Crystal, Functional, Remark, Result
non-crystalline Si28.6Al8.1P1.9O35.6N25.8, ML-r2SCAN, a learned potential made the glass, ε(0) 6.62
cubic K2Se (110) with a tetragonal Pb2ZrTiO6 (110) [perovskite (100)] overlayer, ML-r2SCAN+rVV10 with HSE06 band edges, -, valence band lineup (Pb2ZrTiO6 measured from K2Se) -1.07 eV